Estimated by a model fitted to DFT

[ML-r2SCAN+rVV10] Sb(0001) in contact with antifluorite-structured Na2O(111) (remark: this method failed a lab check: a work of adhesion's change between two substrates): W_sep = 0.34 J/m^2